Machine-learning estimates, not calculations

surrogate r²SCAN+rVV10 predicts that the CsCl-type TbZn (110)/cubic V3Sb (110) interface has an interfacial work of separation of 3.54 J/m². surrogate r²SCAN+rVV10 predicts that the chalcopyrite CuInTe2 (110)/tetragonal GeO2 (110) interface has an interfacial work of separation of 0.76 J/m². surrogate r²SCAN+rVV10 gives the tetragonal Hf2Si (101)/rhombohedral PtTe (0001) interface an interfacial work of separation of 1.81 J/m². surrogate r²SCAN+rVV10 gives the tetragonal NbP (001)/β-Lu2Si2O7 (110) interface (remark: this method failed a lab check: work of separation) an interfacial work of separation of 2.07 J/m². surrogate r²SCAN+rVV10 predicts that the hexagonal Be (0001)/cubic GaP (111)B interface (remark: this method failed a lab check: work of separation) has an interfacial work of separation of 1.44 J/m². surrogate r²SCAN+rVV10 gives P4/mbm Nb3Si2(111) on I4/mmm Hf3Te2(001) an interfacial work of separation of 1.07 J/m². surrogate r²SCAN+rVV10 predicts that P6/mmm ThNi2(10-10) on P21/c SrNb2O6(011) (remark: this method failed a lab check: work of separation) has an interfacial work of separation of 1.55 J/m². surrogate r²SCAN+rVV10 gives the tetragonal Sn (110)/orthorhombic Li2PdO2 (001) interface (remark: this method failed a lab check: work of separation) an interfacial work of separation of 0.41 J/m².